Properties predicted by machine learning for real and hypothetical materials:

Q: What does ML-r²SCAN+rVV10 give for a Co₂FeAl(100)/Tb(101̄1) stack (remark: this method failed a lab check)?
A: The work of separation is 3.79 J m⁻².

Q: What does ML-r²SCAN+rVV10 give for P42/ncm AuBr(001) on P-4m2 InGaAs2(112) [zincblende (110)] (remark: this method failed a lab check)?
A: The work of separation is 0.21 J m⁻².